Machine-learning estimates, not calculations

| crystal | theory | remark | result |
|---|---|---|---|
| orthorhombic YGe3(010)/tetragonal Ca2ZnN2(001) interface | surrogate r²SCAN+rVV10 | this method failed a lab check: work of separation | ideal work of separation (W_sep) 1.3 J/m² |
| tetragonal NbP(001)/tetragonal PbBrF(001) interface | surrogate r²SCAN+rVV10 | this method failed a lab check: work of separation | ideal work of separation (W_sep) 1.5 J/m² |
| W(110) [Im-3m]/monoclinic LaTaO4(100) interface | surrogate r²SCAN+rVV10 | this method failed a lab check: work of separation | ideal work of separation (W_sep) 1.4 J/m² |
| cubic Na(100)/cubic BAs(100) interface | surrogate r²SCAN+rVV10 | this method failed a lab check: work of separation | ideal work of separation (W_sep) 1.1 J/m² |
| Fd-3m Bi2Sn2O7(110) on Pm-3m Na3OCl(110) | surrogate r²SCAN+rVV10 | - | ideal work of separation (W_sep) 1.1 J/m² |
| P42/nmc ZrO2(100) on Pnma Sr3GeO(001) | surrogate r²SCAN+rVV10 | - | ideal work of separation (W_sep) 1.2 J/m² |
| I-4 Zr3Te(100) on Pnma SrNbO3(010) | surrogate r²SCAN+rVV10 | - | ideal work of separation (W_sep) 2.7 J/m² |
| tetragonal Y2Ge2O7(001)/cubic ZnAl2S4(100) interface | surrogate r²SCAN+rVV10 | - | ideal work of separation (W_sep) 1.4 J/m² |
| Im-3m Cr(110) on R-3m LiRhO2(10-14) | surrogate r²SCAN+rVV10 | this method failed a lab check: work of separation | ideal work of separation (W_sep) 4.2 J/m² |
| GaSe(0001) [P-6m2]/rhombohedral RbTmO2(10-11) interface | surrogate r²SCAN+rVV10 | - | ideal work of separation (W_sep) 0.3 J/m² |
| Pm-3n W(111) on R-3m Ba2NF(01-12) | surrogate r²SCAN+rVV10 | this method failed a lab check: work of separation | ideal work of separation (W_sep) 1.3 J/m² |
| cubic Pd3Sn(111)/orthorhombic Pd2B(101) interface | surrogate r²SCAN+rVV10 | - | ideal work of separation (W_sep) 3.1 J/m² |
| Li(110) in contact with La2SiO5(100) | surrogate r²SCAN+rVV10 | this method failed a lab check: a work of adhesion's change between two substrates | separation work 1 J/m² |
| cubic ZnSe(110)/orthorhombic Ge2ON2(110) interface | surrogate r²SCAN+rVV10 | - | ideal work of separation (W_sep) 0.6 J/m² |
| P6422 TaSi2(10-10) on I-42d CuAlSe2(110) | surrogate r²SCAN+rVV10 | this method failed a lab check: work of separation | ideal work of separation (W_sep) 1.4 J/m² |
| Pm-3m TiRu(100) on F-43m SiC(110) | surrogate r²SCAN+rVV10 | this method failed a lab check: work of separation | ideal work of separation (W_sep) 4.5 J/m² |
| cubic Cu(111)/orthorhombic SrCO3(001) interface | surrogate r²SCAN+rVV10 | this method failed a lab check: work of separation | ideal work of separation (W_sep) 0.4 J/m² |
| Pnma Cr3C2(001) on Pm-3m ScPt3(100) | surrogate r²SCAN+rVV10 | - | ideal work of separation (W_sep) 4.8 J/m² |
| orthorhombic OsP2(010)/cubic BN(111)B interface | surrogate r²SCAN+rVV10 | - | ideal work of separation (W_sep) 1.9 J/m² |
| tetragonal Ti5Se4(110)/cubic BeS(110) interface | surrogate r²SCAN+rVV10 | this method failed a lab check: work of separation | ideal work of separation (W_sep) 0.5 J/m² |
| P42/mnm TaO2(110) on Pnma BiF3(100) | surrogate r²SCAN+rVV10 | this method failed a lab check: work of separation | ideal work of separation (W_sep) 1.5 J/m² |
| cubic Si(100)/tetragonal Ba2CaWO6(110) interface | surrogate r²SCAN+rVV10 | - | ideal work of separation (W_sep) 1.1 J/m² |
| rhombohedral RbErO2(0001)/orthorhombic SnS(100) interface | surrogate r²SCAN+rVV10 | - | ideal work of separation (W_sep) 0.2 J/m² |
| Pnma Cr3C2(001) on Pnma PdGe(011) | surrogate r²SCAN+rVV10 | - | ideal work of separation (W_sep) 2.8 J/m² |
| P4/mmm CoPt(100) on Cmcm LaRh(111) | surrogate r²SCAN+rVV10 | - | ideal work of separation (W_sep) 3.5 J/m² |
| cubic TmIn3(111)/TiSi2(010) [Fddd] interface | surrogate r²SCAN+rVV10 | - | ideal work of separation (W_sep) 2 J/m² |
| Al(111) in contact with LaPO4(001) | surrogate r²SCAN+rVV10 | this method failed a lab check: a work of adhesion's change between two substrates | separation work 0.7 J/m² |
| cubic HfIr3(100)/cubic Yb(100) interface | surrogate r²SCAN+rVV10 | - | ideal work of separation (W_sep) 3.5 J/m² |
| P4/nmm PbClF(001) on Fm-3m ScN(100) | surrogate r²SCAN+rVV10 | - | ideal work of separation (W_sep) 0.4 J/m² |
| Ru(0001) on WB(110) (α-MoB structure) | surrogate r²SCAN+rVV10 | this method has passed no lab check, and failed one on pairs that react | separation work 4.7 J/m² |
| CuAu(101) in contact with BeAl2O4(101) | surrogate r²SCAN+rVV10 | this method failed a lab check: a work of adhesion's change between two substrates | separation work 1.1 J/m² |
| tetragonal MnGa(001)/tetragonal ZrAl3(001) interface | surrogate r²SCAN+rVV10 | - | ideal work of separation (W_sep) 4 J/m² |